Learned estimates of DFT results (not calculations).

1. Nb6Te2IBr7Cl6 in R3m: ML-r²SCAN high-frequency dielectric constant ε_∞ (r2SCAN) 6.2
2. Sr2CeSnO6 in P2_1/c, monoclinic: ML-HSE high-frequency dielectric constant 4.0
3. Zr6AsCl15 in Im-3m, cubic: ML-r²SCAN high-frequency dielectric constant ε_∞ (r2SCAN) 5.7
4. Fr2Cs3Cd3Hg2H15 in P1: ML-r²SCAN high-frequency dielectric constant 3.2
5. Cu5Ta2O10 in P2_1/c, monoclinic: ML-HSE high-frequency dielectric constant 4.7
6. Y2CuPO2 in P6_3/mmc, hexagonal: ML-HSE high-frequency dielectric constant 7.3
7. Rb3Hf3AsSe2S7 in P-1, triclinic: ML-HSE high-frequency dielectric constant 5.3
8. SrLaAlGeO6 in F-43m: ML-r²SCAN high-frequency dielectric constant 4.1
9. BaLa2CrO5 in Immm, orthorhombic: ML-r²SCAN and HSE06 high-frequency dielectric constant 4.5
10. BaLaVO4 in P-3m1, trigonal: ML-HSE high-frequency dielectric constant 4.5
11. CsZnAgS2 in Cmme, orthorhombic: ML-r²SCAN and r²SCAN+rVV10 high-frequency dielectric constant 4.6
12. Ba4RhTaO8 in Cmmm, orthorhombic: ML-r²SCAN high-frequency dielectric constant 4.9